Properties predicted by machine learning for materials that may not exist

formula; space group; theory; total (electronic + ionic) dielectric constant
Na2AgSb3O9; C2/c; ML-DFT-r2SCAN; 11